Machine-learning estimates, not calculations

| formula | method | remark | interfacial work of separation [J/m²] |
|---|---|---|---|
| Si(110)/TlBr(100) | ML-estimated r2SCAN+rVV10 | - | 0.7 |
| Zr2InN(10-10)/Mo3Ge(100) | ML-estimated r2SCAN+rVV10 | - | 2.5 |
| LaRh2(100)/BaTe(100) | ML-estimated r2SCAN+rVV10 | this method failed a lab check: work of separation | 1.2 |
| Nb4N5(100)/Nb3B4(001) | ML-estimated r2SCAN+rVV10 | - | 3.1 |